Estimates for ideal, clean interfaces

Calculations on rhombohedral RbSmS₂(0001) on a cubic GaSb(111)B substrate with surrogate r2SCAN+rVV10 yield an interfacial work of separation of 0.57 J/m². With surrogate r2SCAN+rVV10, we obtain for cubic ScPt₃(100) on a cubic Si(100) substrate (remark: this method failed a lab check: work of separation) an interfacial work of separation of 5.25 J/m². With surrogate r2SCAN+rVV10, we obtain for cubic V₃Si(111) on a rhombohedral Al₄C₃(0001) substrate (remark: this method failed a lab check: work of separation) an interfacial work of separation of 2.85 J/m². With surrogate r2SCAN+rVV10, we obtain for orthorhombic Ti₆Ge₅(011) on a tetragonal BaTiO₃(210) substrate (remark: this method failed a lab check: work of separation) an interfacial work of separation of 2.6 J/m². Calculations on Sn(100) on top of NiGe(210) with surrogate r2SCAN+rVV10 (remark: this method has passed no lab check, and failed one on pairs that react) yield an interfacial work of separation of 1.75 J/m². Calculations on C2/m Hf2Te(001) on Im-3m Li(100) with surrogate r2SCAN+rVV10 yield an interfacial work of separation of 1.05 J/m². Calculations on SiC(100) [F4̄3m] on a rhombohedral LaAlO₃(011̄2) substrate with surrogate r2SCAN+rVV10 yield an interfacial work of separation of 2.05 J/m². Calculations on cubic MgAl₂O₄(110) on a tetragonal CdZnTe₂(100) [zincblende (110)] substrate with surrogate r2SCAN+rVV10 yield an interfacial work of separation of 0.47 J/m².